Surrogate-model predictions

We ran surrogate r2SCAN+rVV10 on Ti₂GaC(101̄0) on top of ZrMo₂(110) and found that its work of separation is 3.41 J/m².
We ran surrogate r2SCAN+rVV10 on the interface between cadmium(0001) and lead fluoride (111) (fluorite structure) (remark: this method failed a lab check: a work of adhesion's change between two substrates) and found that its work of separation is 0.41 J/m².
We ran surrogate r2SCAN+rVV10 on K(110) on TiSi2(001) (C54 structure) (remark: this method has passed no lab check, and failed one on pairs that react) and found that its work of separation is 0.79 J/m².
When rubidium azide (001) on top of zinc tin antimonide (100) is calculated with surrogate r2SCAN+rVV10, the work of separation is 0.52 J/m².
When ditantalum nitride (0001) on top of zirconium diboride (101̄1) is calculated with surrogate r2SCAN+rVV10, the work of separation is 4.78 J/m².
When hafnium nitride (100) on top of tungsten monoboride (112) is calculated with surrogate r2SCAN+rVV10, the work of separation is 3.61 J/m².
When Co₂AlSi₂(112̄0) on top of osmium(101̄0) is calculated with surrogate r2SCAN+rVV10, the work of separation is 4.57 J/m².
We ran surrogate r2SCAN+rVV10 on platinum silicide (011) on top of praseodymium hexaboride (111) and found that its work of separation is 1.88 J/m².
When calcium(100) on top of sodium azide (011̄2) is calculated with surrogate r2SCAN+rVV10 (remark: this method failed a lab check: work of separation), the work of separation is 0.55 J/m².
When Ti₂InN(101̄0) on top of gold(110) is calculated with surrogate r2SCAN+rVV10, the work of separation is 2.08 J/m².
When indium monosulfide (010) on top of Ag₂GeS₃(100) is calculated with surrogate r2SCAN+rVV10, the work of separation is 0.27 J/m².
We ran surrogate r2SCAN+rVV10 on ErMg(110) on top of Ni₂In₃(0001) and found that its work of separation is 2.45 J/m².